1. MgAs4 (space group P4_12_12, no. 92), Si dopant on an As site: ML-r2SCAN with HSE06 band edges (remark: further charges may be stable) (1+/0) charge transition level above the VBM 0.22 eV
2. AlN (space group P63mc), Mn on Al's site: ML-DD-RSH-CAM (remark: further charges may be stable) (1+/0) charge transition level above the VBM 1.49 eV
3. AlSiO2(AsO4) (space group P2_12_12_1, no. 19), interstitial O: ML-DFT-HSE06 (remark: further charges may be stable) (1+/0) charge transition level above the VBM 1.44 eV
4. Na3Tm2InSe6 (space group C2/m, no. 12), Sn dopant on an In site: ML-DD-RSH-CAM (remark: further charges may be stable; 4f levels left out) (1+/0) charge transition level above the VBM 1.49 eV
5. RaLa2ZnTe5 (space group I4/mcm), Sc on Ra's site: ML-DFT-HSE06 (remark: further charges may be stable) (1+/0) charge transition level above the VBM 0.98 eV
6. ZnIn2SnP4 (space group I-42m, no. 121), B dopant on a Zn site: ML-DFT-HSE06 (remark: further charges may be stable) (1+/0) charge transition level above the VBM 1.44 eV
7. MgHg2S3 (space group Cmc2_1, no. 36), H interstitial defect: ML-DFT-HSE06 (remark: further charges may be stable) (1+/0) charge transition level above the VBM 1.74 eV
8. CaZn2Sb2 (space group P-3m1, no. 164), Ho dopant on a Ca site: ML-DFT-HSE06 (remark: further charges may be stable; 4f levels left out) (1+/0) charge transition level above the VBM 0.45 eV
9. Pb2O3 (space group R-3, no. 148), F dopant on an O site: ML-r2SCAN+rVV10 with HSE06 band edges (remark: further charges may be stable) (1+/0) charge transition level above the VBM 1.75 eV
10. Mg3SeS2 (space group Immm), F on S's site: ML-r2SCAN with HSE06 band edges (remark: further charges may be stable) (1+/0) charge transition level above the VBM 3.17 eV
11. Cu2MgO4 (space group I4_1/a, no. 88), F dopant on an O site: ML-DFT-HSE06 (remark: further charges may be stable) (1+/0) charge transition level above the VBM 1.29 eV
12. MgCN2 (space group P6_3/mmc, no. 194), Li interstitial defect: ML-DFT-HSE06 (remark: further charges may be stable) (1+/0) charge transition level above the VBM 3.83 eV
13. ordered In0.25Ga0.75N (space group Cm, no. 8), Au dopant on a Ga site: ML-DD-RSH-CAM (remark: further charges may be stable) (1+/0) charge transition level above the VBM 0.77 eV
14. MgSe2O5 (space group Pbcn, no. 60), C dopant on an O site: ML-DD-RSH-CAM (remark: further charges may be stable) (1+/0) charge transition level above the VBM 3.07 eV
15. ordered CuGa0.5Al0.5O2 (space group P-3m1, no. 164), Cr dopant on a Cu site: ML-r2SCAN with HSE06 band edges (remark: further charges may be stable) (1+/0) charge transition level above the VBM 1.38 eV
16. YBiO4 (space group P2/c, no. 13), H interstitial defect: ML-DD-RSH-CAM (remark: further charges may be stable) (1+/0) charge transition level above the VBM 2.82 eV
17. Ca2LaTaO6 (space group R-3, no. 148), Al dopant on a La site: ML-DFT-HSE06 (remark: further charges may be stable) (1+/0) charge transition level above the VBM 1.08 eV
18. Zn3Mo2O9 (space group P2_1/m, no. 11), H interstitial defect: ML-DFT-HSE06 (remark: further charges may be stable) (1+/0) charge transition level above the VBM 3.33 eV
19. Ag2HgO4 (space group I4_1/a, no. 88), O vacancy: ML-DD-RSH-CAM (remark: further charges may be stable) (1+/0) charge transition level above the VBM 1.13 eV
20. TlCr4VS8 (space group P2_1, no. 4), interstitial S: ML-DFT-HSE06 (remark: further charges may be stable) (1+/0) charge transition level above the VBM 0.50 eV
21. CsPt2Te3 (space group R-3m, no. 166), Rb dopant on a Cs site: ML-DFT-HSE06 (remark: further charges may be stable) (1+/0) charge transition level above the VBM 0.01 eV
22. Ga2O3 (space group P6_1, no. 169), interstitial Ga: ML-DFT-HSE06 (remark: further charges may be stable) (1+/0) charge transition level above the VBM 4.46 eV
23. Sr2Ta2O7 (space group P2_1/c, no. 14), interstitial O: ML-r2SCAN with HSE06 band edges (remark: further charges may be stable) (1+/0) charge transition level above the VBM 1.09 eV
24. Li2O (space group Fm-3m, no. 225), Cu dopant on a Li site: ML-DD-RSH-CAM (remark: further charges may be stable) (1+/0) charge transition level above the VBM 3.72 eV